Predictions of a model fitted to DFT for materials that may not exist.

Calculations on rhombohedral Ba3FeO6 [R-3, No. 148] with ML-DFT-r2SCAN yield a bulk modulus of 77 GPa.